Estimates, from a fitted model

For each compound: ML-estimated atomic volume [Å³]; ML-estimated linear thermal expansion coefficient [10⁻⁶/K]; ML-estimated formation energy [eV/atom]; ML-estimated melting point [K]; ML-estimated bulk modulus K [gigapascals]
Zn3TeSe4 24, 12, -0.58, 1112, 43
In2P3 22, 9, -0.26, 1099, 63
Ta2Fe2Pb0.96Ca0.04O8F2 12.9, 6.8, -2.49, 1498, 110
MnCl3 (manganese(III) chloride) 23, 28, -1.28, 608, 15
KCSCl3O3 21, 40, -1.08, 357, 9
B2W2O9 12.1, 13, -2.32, 1115, 44
GdNbTeO6 13.8, 9, -2.63, 1581, 100
Mg0.43Cu0.57Ti2O5 11.2, 7.9, -2.92, 1833, 170